At the ML-r²SCAN+U level, TaNiO4 (space group Cmmm) shows a logarithmic derivative of the magnetic moment with respect to volume of 1.36.
According to ML-r²SCAN+U+rVV10, RbCrI3 (space group C2/c) has a logarithmic derivative of the magnetic moment with respect to volume of 0.06.
At the ML-r2SCAN level, Y3Pd3MnTe2 (space group P-62m) shows a logarithmic derivative of the magnetic moment with respect to volume of 0.35.
At the ML-r2SCAN level, V3Mn3B8 (space group C2) shows a logarithmic derivative of the magnetic moment with respect to volume of 2.23.
According to ML-r2SCAN, FePd9Ge2 (space group P4/mmm) has a logarithmic derivative of the magnetic moment with respect to volume of 0.27.
According to ML-r²SCAN+rVV10, MnNbS5 (space group P2_1/m) has a logarithmic derivative of the magnetic moment with respect to volume of 0.26.
At the ML-r2SCAN level, Zr12InCu8Au4 (space group P-3m1) shows a logarithmic derivative of the magnetic moment with respect to volume of 1.08.
At the ML-r²SCAN+U level, Mn3Nb6O11 (space group P-3m1) shows a logarithmic derivative of the magnetic moment with respect to volume of 0.21.
According to ML-r²SCAN+U, K5Y2Cu3NiGeO10 (space group P21) has a logarithmic derivative of the magnetic moment with respect to volume of 0.06.
At the ML-r2SCAN level, MgCoSn4 (space group I4/mcm) shows a logarithmic derivative of the magnetic moment with respect to volume of 3.43.
According to ML-r2SCAN, Sc2FeAs4Ge2 (space group I4/mmm) has a logarithmic derivative of the magnetic moment with respect to volume of 1.28.
According to ML-r²SCAN+rVV10, C22H22CoN8O6S2 (space group P-1) has a logarithmic derivative of the magnetic moment with respect to volume of -0.04.
At the ML-r2SCAN level, CrK5N6 (space group C2/m) shows a logarithmic derivative of the magnetic moment with respect to volume of 0.51.
According to ML-r2SCAN, Fe2W7 (space group P-62m) has a logarithmic derivative of the magnetic moment with respect to volume of 2.03.
At the ML-r2SCAN level, TiMn4Nb (space group F-43m) shows a logarithmic derivative of the magnetic moment with respect to volume of 2.49.